Machine-learning estimates, not calculations

Q: What does ML-predicted r2SCAN+rVV10 give for I4/mmm NbPd3(112) on Pm-3n Nb3Sn(110)?
A: The work of separation is 4.3 J/m².

Task: estimate the ML-predicted r2SCAN+rVV10 result for Fm-3m InTe(111) on P63/m Sr3GaN3(0001) (remark: this method failed a lab check: work of separation).
Answer: work of separation 0.73 J/m²

Q: What does ML-predicted r2SCAN+rVV10 give for Cu (111) on a Ba2ZnN2 (110) substrate (remark: this method failed a lab check: work of separation)?
A: The work of separation is 1.34 J/m².

Task: estimate the ML-predicted r2SCAN+rVV10 result for hexagonal NbN (10-10) on a BaSnO3 (110) substrate (remark: this method failed a lab check: work of separation).
Answer: work of separation 1.54 J/m²

Task: estimate the ML-predicted r2SCAN+rVV10 result for Ni (111) in contact with scheelite-structured LiYF4 (112) (remark: this method failed a lab check: a work of adhesion's change between two substrates).
Answer: work of separation 0.59 J/m²

Task: estimate the ML-predicted r2SCAN+rVV10 result for Ta2Ni (211) on a SnSe (100) (Pnma) substrate (remark: this method failed a lab check: work of separation).
Answer: work of separation 2.39 J/m²

Task: estimate the ML-predicted r2SCAN+rVV10 result for Cu3Sn (001) on a NdPt2 (100) substrate.
Answer: work of separation 2.57 J/m²

Q: What does ML-predicted r2SCAN+rVV10 give for Co (0001) in contact with C-terminated tungsten carbide-structured WC (0001) (remark: this method has passed no lab check, and failed one on pairs that react)?
A: The work of separation is 6.31 J/m².